Values estimated by a neural network for real and hypothetical materials

| crystal | space group | case | functional | electron effective mass m* [m0] |
|---|---|---|---|---|
| Ra2AlTaS6 (radium aluminum tantalum sulfide) | No. 166 | - | ML-r²SCAN | 0.38 |
| Ca4Hf2O9 (calcium hafnium oxide) | No. 165 | - | ML-r²SCAN | 4.0 |
| Na3VTe3S | No. 160 | - | ML-r²SCAN | 3.1 |
| YHo2ScTa2O12 | No. 102 | - | ML-r²SCAN+U | 4.5 |
| Sr2GaNbO6 (strontium gallium niobium oxide) | No. 87 | - | ML-r²SCAN | 2.03 |
| ruthenium tetraphosphide | No. 92 | - | ML-r²SCAN | 1.14 |
| Na2Cd3Br8 (sodium cadmium bromide) | No. 12 | - | ML-r²SCAN+rVV10 | 0.34 |
| Te6O11Br2 | Cmcm | - | ML-r²SCAN+rVV10 | 1.22 |
| SrCa2Lu4B2O12 | No. 14 | - | ML-r²SCAN | 0.70 |
| C5H8N4O2 | No. 29 | - | ML-r²SCAN+rVV10 | 6.7 |
| PbTb2Te4 (lead terbium telluride) | No. 62 | - | ML-r²SCAN+rVV10, without spin-orbit coupling, over all directions | 0.58 |
| RbBe2H5 (rubidium beryllium hydride) | No. 5 | - | ML-r²SCAN | 0.78 |
| Ra2LuPuO6 (radium lutetium plutonium oxide) | No. 225 | - | ML-r²SCAN | 25.4 |
| SrMg3ZnTe5 | P213 | - | ML-r²SCAN+rVV10 | 0.38 |
| PbPt3O8 (lead platinum oxide) | No. 3 | carriers: both | ML-HSE06 with spin-orbit coupling where it matters, over all directions | 0.81 |
| C10H14MnN4S8 | No. 2 | - | ML-r²SCAN+rVV10 | 6.8 |
| Ca3Zn3Se2HfO14 | P321 | - | ML-r²SCAN | 0.51 |
| FeSbO2At | No. 11 | - | ML-r²SCAN, without spin-orbit coupling, over all directions | 5.4 |
| Ba4Ce3O10 (barium cerium oxide) | No. 139 | - | ML-r²SCAN | 42 |
| SrSn3(LaO4)4 | Pm | - | ML-r²SCAN+U | 1.75 |
| Bi6PbNb3O18 (bismuth lead niobium oxide) | No. 1 | - | ML-r²SCAN | 3.4 |
| Rb2MnSnS4 (rubidium manganese tin sulfide) | No. 70 | - | ML-r²SCAN+rVV10 | 0.98 |
| FrMnBiO6 (francium manganese bismuth oxide) | No. 149 | - | ML-r²SCAN | 1.36 |
| RbSrAsS4 | P21/m | - | ML-r²SCAN+rVV10 | 0.83 |
| BaGeAs2 | No. 15 | - | ML-r²SCAN+rVV10 | 0.44 |
| Ba2Ga2O5 (barium gallium oxide) | No. 61 | - | ML-r²SCAN | 0.40 |
| Cs2LiW2NSe6 | No. 113 | - | ML-r²SCAN+rVV10 | 1.73 |
| CsSc(PO4)(OH) | Ia-3 | - | ML-r²SCAN | 2.22 |
| N2S4O2 | P-1 | - | ML-r²SCAN+rVV10 | 2.73 |
| CsBa6Zr2Sc4N11 | No. 12 | - | ML-r²SCAN | 0.75 |
| Tl2TcI2Br4 | No. 12 | - | ML-r²SCAN+rVV10 | 1.77 |
| GaNb4Te4Se4 | No. 160 | - | ML-r²SCAN+rVV10 | 3.5 |